Compound, Symmetry, Functional, Result
Rh2SnSi, Pmmn, ML-DFT-r2SCAN, resistivity × MFP along the best axis 11.1 ×10⁻¹⁶ Ω m²
La6YCa, P4/mmm, ML-DFT-r2SCAN, elastic modulus c11 43 GPa